A fitted model's guesses for materials that may not exist (not first-principles results):

When BaLuSi4N7 [#186] is calculated with ML-r2SCAN, the shear modulus is 126 GPa.
We ran ML-r2SCAN+rVV10 on Y2Mg2Sn3 (100) [#220] and found that its work function is 3.89 eV.
We ran ML-r2SCAN on Mg2In3 [I4/mmm] and found that its energy of formation is -0.09 eV per atom.
We ran ML-PBEsol on Co3MgAl2 [#123] and found that its shear modulus is 111 GPa.